ML-HSE06 predicts that AgBi2NbO6 (P21/c) has an ε∞ of 5.8.